Machine-learning estimates, not calculations

According to ML-estimated r2SCAN+rVV10, cubic YZn(100) covered by cubic VH2(111) has a work of separation of 2.48 J/m².

According to ML-estimated r2SCAN+rVV10, tetragonal Ba3TiS5(001) covered by rock-salt NbN(100) (remark: this method failed a lab check: work of separation) has a work of separation of 0.9 J/m².